Surrogate-model predictions

ML-predicted r2SCAN+rVV10 run on Be (0001) in contact with Si-terminated W5Si3-structured W5Si3 (110) (remark: this method has passed no lab check, and failed one on pairs that react) finished: ideal work of separation = 2.23 J/m2
ML-predicted r2SCAN+rVV10 run on tetragonal Pd4Se (001) deposited on cubic RuSi (100) (remark: this method failed a lab check: work of separation) finished: ideal work of separation = 3.65 J/m2
ML-predicted r2SCAN+rVV10 run on α-Al (111) deposited on hexagonal LiPd (10-10) finished: ideal work of separation = 3.35 J/m2
ML-predicted r2SCAN+rVV10 run on tetragonal Mo3B2 (110) deposited on orthorhombic RuAs2 (001) (remark: this method failed a lab check: work of separation) finished: ideal work of separation = 3.7 J/m2
ML-predicted r2SCAN+rVV10 run on I41/amd TiO2(112) on P-43m Cu3TaSe4(100) finished: ideal work of separation = 0.4 J/m2
ML-predicted r2SCAN+rVV10 run on P63/mmc Mo2GaC(0001) on R-3m PtTe(0001) finished: ideal work of separation = 2.53 J/m2
ML-predicted r2SCAN+rVV10 run on hexagonal Ru (10-11) deposited on cubic KCl (110) (remark: this method failed a lab check: work of separation) finished: ideal work of separation = 0.61 J/m2
ML-predicted r2SCAN+rVV10 run on α-SrTa2O6 (100) deposited on cubic ZnS (110) finished: ideal work of separation = 1 J/m2
ML-predicted r2SCAN+rVV10 run on tetragonal MoSi2 (001) deposited on TaN (11-20) (P-6m2) finished: ideal work of separation = 3.27 J/m2
ML-predicted r2SCAN+rVV10 run on hexagonal TaSi2 (10-10) deposited on orthorhombic RbO (011) (remark: this method failed a lab check: work of separation) finished: ideal work of separation = 1.4 J/m2
ML-predicted r2SCAN+rVV10 run on cubic ScS (100) deposited on hexagonal AlN (11-20) (remark: this method failed a lab check: work of separation) finished: ideal work of separation = 2.36 J/m2
ML-predicted r2SCAN+rVV10 run on bcc Ra (110) deposited on orthorhombic PtSi (011) finished: ideal work of separation = 1.98 J/m2
ML-predicted r2SCAN+rVV10 run on hexagonal Mo2GaC (0001) deposited on α2-Ti3Al (0001) finished: ideal work of separation = 4.94 J/m2
ML-predicted r2SCAN+rVV10 run on hexagonal TiSe (10-10) deposited on cubic Tl2PtCl6 (100) (remark: this method failed a lab check: work of separation) finished: ideal work of separation = 0.46 J/m2
ML-predicted r2SCAN+rVV10 run on tetragonal Ba2PbO4 (001) deposited on chalcopyrite AgInTe2 (001) finished: ideal work of separation = 0.52 J/m2
ML-predicted r2SCAN+rVV10 run on Pa-3 CuS2(110) on R-3m RbLuO2(0001) (remark: this method failed a lab check: work of separation) finished: ideal work of separation = 0.66 J/m2